ML estimates for real and hypothetical materials (not calculations)

Fe11O14F8 (Imma) was studied in ML-r²SCAN+U, where its bulk modulus equals 144 GPa.

monolayer SnSe contacted by Pt(111) was studied in ML-r²SCAN+rVV10, where its unrelaxed work of separation equals 1.91 J/m².

An aluminum-for-zinc substitution in zinc metatitanate (ZnTiO3) (R3c) was studied in ML-hybrid DFT (HSE06) (remark: further charges may be stable), where its transition level above valence band (+1/0) equals 3.80 eV.

Sc6MgAg5 (Immm) was studied in ML-hybrid DFT (HSE06), where its predicted band gap equals 0.00 eV.

The (001) surface plane of Ta4NbMo3 (Pmmm) was studied in ML-RPBE, where its adsorption energy of H by RPBE equals -0.83 eV.

Within ML-r²SCAN+rVV10, Zr2PbAs2 (P-3m1) is found to have a bulk modulus of 78 GPa.

LaTi2Si2 (I4/mmm) was studied in ML-DFT (r2SCAN), where its formation energy equals -0.67 eV/atom.

NdSi12Sb7O36 (P6_3/m) (300 K) was studied in ML-DFT (r2SCAN), where its isotopically pure lattice thermal conductivity equals 1.73 W/(m K).

Within ML-DFT (r2SCAN), the (10-14) surface plane of LaMg2PdAu4 (R-3m) is found to have a work function of 3.69 eV.

Within ML-DFT (r2SCAN), V3Si on c-BN(001) is found to have an interface energy of 3.42 J/m².

Within ML-r²SCAN+rVV10, an Ir(111) coating on HfC(001) (rock salt type) (remark: this method failed a lab check) is found to have a work of separation of 3.53 J/m².

Within ML-DFT (r2SCAN), Ba2Pd2Ga (Fdd2) is found to have a plasma frequency of 1.87 eV.

Within ML-r²SCAN and r²SCAN+rVV10, Cs3InSe3 (C2/m) is found to have a static dielectric constant of 8.0.

Within ML-r²SCAN with hybrid band edges, an a-MgHfO3/GaN stack (remark: a learned potential made the glass; this method failed a lab check) is found to have an electron barrier of 1.73 eV.

Within ML-r²SCAN+D3, amorphous Ge28Sb12Se60 (remark: a learned potential made the glass) is found to have a predicted gap without tail states of 1.62 eV.

Within ML-DFT (r2SCAN), the (112) surface of UHfN2 (Pnma) is found to have a work function of 3.32 eV.

The (100) surface plane of Zr2Se (Pnnm) was studied in ML-DFT (r2SCAN), where its work function equals 3.86 eV.

Within ML-DFT (r2SCAN), Ag2CuPd2O6 (C2/m) is found to have an electron effective mass of 1.25 m_e.

Within ML-DFT (r2SCAN), Rb2Pd(NO2)2I2 (P-1) is found to have a predicted band gap of 1.76 eV.

Ho2ZnS4 (Pnma) was studied in ML-DFT (r2SCAN), where its shear modulus equals 31.1 GPa.

NiLu2O4 (Cm) was studied in ML-DFT (r2SCAN), where its hole mass equals 3.15 m_e.

Within ML-r²SCAN on a learned potential's paths, vanadium vacancy diffusion in V2GaC MAX phase (path: the easiest) is found to have a migration barrier of 3.66 eV.

the tetragonal ScPO4(100)/orthorhombic Sb2S3(101) heterojunction, lattice match 3 was studied in ML-r²SCAN+rVV10 with HSE06 band edges, where its valence offset (film less substrate) equals -2.75 eV.

Within ML-r²SCAN+rVV10, NbCu2As3 (P3m1) is found to have a predicted band gap of 0.00 eV.